| compound | functional | remark | result |
|---|---|---|---|
| non-crystalline Te0.61S0.24Ge0.08Ga0.07 | ML-r2SCAN+D3 | a learned potential made the glass | estimated gap without tail states 1.02 eV |
| non-crystalline Si0.55Ti0.23Y0.14Al0.08O1.89 | ML-HSE06 hybrid DFT | a learned potential made the glass | estimated gap with tail states 4.65 eV |
| non-crystalline Si0.71Al0.25Ta0.04O1.9 | ML-HSE06 hybrid DFT | a learned potential made the glass | estimated gap with tail states 5.67 eV |
| non-crystalline Te0.54Se0.37Sb0.05Ge0.04 | ML-r2SCAN+D3 | a learned potential made the glass | estimated gap without tail states 1.02 eV |
| amorphous La48Si38Al14 oxide | ML-r2SCAN meta-GGA | a learned potential made the glass | estimated gap with tail states 4.48 eV |
| amorphous Mg54As39Sc7 oxynitride with 32% N | ML-HSE06 hybrid DFT | a learned potential made the glass | estimated gap with tail states 3.62 eV |
| amorphous Si37Mg35Ti14La14 oxide | ML-r2SCAN meta-GGA | a learned potential made the glass | estimated gap with tail states 3.42 eV |
| amorphous Ge14Se86 | ML-HSE06 hybrid DFT | a learned potential made the glass | estimated gap without tail states 2.33 eV |
| amorphous Ge38Sb12Ga7Te43 | ML-HSE06 hybrid DFT | a learned potential made the glass | estimated gap without tail states 1.28 eV |
| amorphous Ge25Si7S68 | ML-r2SCAN+D3 | a learned potential made the glass | estimated gap without tail states 2.43 eV |
| non-crystalline silicon strontium scandium oxynitride (Sr/(Si+Sr+Sc) = 0.17, Sc/(Si+Sr+Sc) = 0.08, N/(N+O) = 0.33) | ML-HSE06 hybrid DFT | a learned potential made the glass | estimated gap with tail states 4.35 eV |
| amorphous La43Si34Y23 oxynitride with 28% N | ML-r2SCAN meta-GGA | a learned potential made the glass | estimated gap with tail states 3.08 eV |
| amorphous Si53Y21Ti14Mg12 oxide | ML-r2SCAN meta-GGA | a learned potential made the glass | estimated gap with tail states 3.37 eV |
| non-crystalline S0.65As0.26Ta0.09 | ML-r2SCAN+D3 | a learned potential made the glass | estimated gap without tail states 1.89 eV |
| non-crystalline silicon lanthanum oxynitride (La/(Si+La) = 0.27, N/(N+O) = 0.22) | ML-HSE06 hybrid DFT | a learned potential made the glass | estimated gap with tail states 4.61 eV |
| amorphous As18Si3Te79 | ML-HSE06 hybrid DFT | a learned potential made the glass | estimated gap without tail states 1.23 eV |